Output of a DFT surrogate for possibly hypothetical materials

- Lu2Np2OsRu (P1): ML-r²SCAN Debye sound velocity v_D 1.8 km/s
- Ca2TiSnO6 (Fm-3m): ML-r²SCAN Debye sound velocity v_D 5.1 km/s
- SnSe2O6F2 (P21/c): ML-r2SCAN+rVV10 Debye sound velocity v_D 2.3 km/s
- LiBi(NO3)Cl3 (P21/c): ML-r²SCAN Debye sound velocity v_D 1.8 km/s
- CeNi5GeH2 (P312): ML-r²SCAN Debye sound velocity v_D 2.7 km/s
- Ba2Ir3 (Cmce): ML-r²SCAN Debye sound velocity v_D 1.8 km/s
- C12H6P2O4Pb (Pmn21): ML-r2SCAN+rVV10 Debye sound velocity v_D 2.2 km/s
- LiHfZr2As4S4 (Imm2): ML-r²SCAN Debye sound velocity v_D 3.3 km/s
- LaCu3Ir4F12 (Im-3): ML-r2SCAN+U Debye sound velocity v_D 2.0 km/s
- NaScV2O6 (Pmc21): ML-r²SCAN Debye sound velocity v_D 5.2 km/s
- CaTa4Cr2Se9 (P2/m): ML-r²SCAN Debye sound velocity v_D 2.5 km/s
- CaIrZnGa (Cmc21): ML-r²SCAN Debye sound velocity v_D 2.1 km/s
- MnAu3Ga (Cm): ML-r²SCAN Debye sound velocity v_D 1.5 km/s
- TiMn2SnPb2O12 (P-1): ML-r2SCAN+U Debye sound velocity v_D 3.8 km/s
- SrZn2Ge2 (I4/mmm): ML-r²SCAN Debye sound velocity v_D 2.5 km/s
- SrFe(CO3)2 (P-1): ML-r2SCAN+U Debye sound velocity v_D 3.2 km/s
- Ac2Zr2O5S2 (I4/mmm): ML-r²SCAN Debye sound velocity v_D 3.3 km/s
- HfRhPdS (I-4m2): ML-r²SCAN Debye sound velocity v_D 2.4 km/s
- Mn9Fe2N8 (C2/m): ML-r²SCAN Debye sound velocity v_D 4.4 km/s
- LaCo2Ge2 (F-43m): ML-r²SCAN Debye sound velocity v_D 3.0 km/s
- SnIrTe4 (C2/m): ML-r2SCAN+rVV10 Debye sound velocity v_D 1.8 km/s
- TaRuAu2 (P4/mmm): ML-r²SCAN Debye sound velocity v_D 2.1 km/s
- Sr3Ni (Pnma): ML-r²SCAN Debye sound velocity v_D 1.8 km/s
- YSc2Ni3 (P4/mmm): ML-r²SCAN Debye sound velocity v_D 3.0 km/s